# Machine-learning estimates for real and hypothetical materials (not first-principles results)

According to ML-HSE06 hybrid DFT, the point defect v(As) in SrMg(AsO4)F (space group C2/c) (remark: further charges may be stable) has a donor level (1+/0) below Ec of 3.3 eV.
According to ML-r²SCAN+rVV10 with HSE06 band edges, the point defect Sb(i) in InSb (space group P63mc) (remark: further charges may be stable) has a donor level (1+/0) below Ec of 0.1 eV.